Estimates for ideal, clean interfaces

Formula  Theory  Interface separation energy [J m⁻²]
PtTe2(0001) [P-3m1] with a LaMg2(111) [Fd-3m] overlayer  ML-estimated r2SCAN+rVV10  1.6